tetragonal Sn₄Au₄Hf₃ in I-42m; ML-r2SCAN, quasi-harmonic to first order; mean linear thermal expansion coefficient at 300 K from r2SCAN: 8 ppm/K